Estimates from a network trained on simulations for real and hypothetical materials (not first-principles results)

With ML-r²SCAN+rVV10, we obtain for PSeTi (Pnma) a volume of 16.8 Å³ per atom.
With ML-r²SCAN+rVV10, we obtain for As2K2PtSe6 (P-3) a volume of 26.7 Å³ per atom.
Calculations on Cu2S (I41/a) with ML-r²SCAN+rVV10 yield a volume of 14.8 Å³ per atom.
With ML-HSEsol, we obtain for Eu7BeGa16Te16Se16 (P1) a volume of 28.5 Å³ per atom.
With ML-r2SCAN, we obtain for In3La3PdSi2 (P-62m) a volume of 24.4 Å³ per atom.
With ML-r2SCAN, we obtain for AlLaSi (I-4m2) a volume of 22.8 Å³ per atom.
With ML-r2SCAN, we obtain for Au2Ca3Rh5Zn8Zr6 (P-62m) a volume of 18.5 Å³ per atom.
With ML-r2SCAN, we obtain for Hf2Pt9Sb (P4/mmm) a volume of 16.3 Å³ per atom.